Machine-learning estimates, not calculations

Formula & Space group & Case & Method & Remark & Result \\
\hline
HfZrO4 & Pc & Al on Hf's site next to Si on O's site, an ordered alloy & ML-predicted HSE06 hybrid DFT & shallow levels aren't counted & transition level (5+/3+) above Ev 2.46 eV \\
cubic Sc2O3 & Ia-3 & F on O's site next to S on O's site & ML-predicted HSE06 hybrid DFT & shallow levels aren't counted & transition level (5+/3+) above Ev 1.06 eV \\
monoclinic zirconium oxide & - & Ta–In defect pair (TaZr–InZr) & surrogate HSE06 hybrid DFT & shallow levels aren't counted & double donor level (2+/1+) above Ev 0.28 eV \\
baddeleyite-type hafnium dioxide & - & H–Sn defect pair (H_{i}–Sn_{Hf}) & surrogate HSE06 hybrid DFT & shallow levels aren't counted & transition level (1+/1−) above Ev 3.9 eV \\
wurtzite AlN & P63mc & K on Al's site next to Ti on Al's site & ML-HSE06 hybrid DFT & shallow levels aren't counted & acceptor level (0/1−) above Ev 1.5 eV \\
beta-Ga2O3 & C2/m & N on O's site next to interstitial K & ML-estimated HSE06 hybrid DFT & shallow levels aren't counted & donor level (1+/0) above Ev 1.93 eV \\
Si (silicon) & - & Ni–Ag defect pair (Ni_{i}–Ag_{Si}) & estimated HSE06 hybrid DFT & shallow levels aren't counted & acceptor level (0/1−) above Ev 0.69 eV \\
4H-silicon carbide & - & Co–P defect pair (Co_{i}–P_{C}) & ML-estimated HSE06 hybrid DFT & shallow levels aren't counted & triple donor level (3+/2+) above Ev 0.04 eV \\
MgO & Fm-3m & As on O's site next to interstitial C & estimated HSE06 hybrid DFT & shallow levels aren't counted & transition level (4+/3+) above Ev 0.59 eV \\
α-quartz silicon dioxide & P3221 & Zr–Se defect pair (ZrSi–SeO) & ML-estimated HSE06 hybrid DFT & shallow levels aren't counted & double donor level (2+/1+) above Ev 1.37 eV \\
GaN (gallium(III) nitride) & - & Mn–Cu defect pair (MnGa–CuGa) & surrogate HSE06 hybrid DFT & shallow levels aren't counted & triple acceptor level (2−/3−) above Ev 2.82 eV \\
β-silicon nitride & - & Zr–Ga defect pair (ZrSi–GaN) & surrogate HSE06 hybrid DFT & shallow levels aren't counted & triple donor level (3+/2+) above Ev 0.2 eV \\
diamond (carbon) & - & Zn–Sn defect pair (ZnC–SnC) & ML-HSE06 hybrid DFT & shallow levels aren't counted & donor level (1+/0) above Ev 0.54 eV \\
theta-Al2O3 & C2/m & Hf on Al's site next to Lu on Al's site & surrogate HSE06 hybrid DFT & shallow levels aren't counted & acceptor level (0/1−) above Ev 5.54 eV \\
h-boron nitride & P63/mmc & Y–C defect pair (YB–CB) & ML-predicted HSE06 hybrid DFT & shallow levels aren't counted & acceptor level (0/1−) above Ev 4.84 eV \\
zircon-type hafnium orthosilicate & - & Ni–P defect pair (Ni_{i}–P_{O}) & ML-estimated HSE06 hybrid DFT & shallow levels aren't counted & transition level (7+/5+) above Ev 0.99 eV \\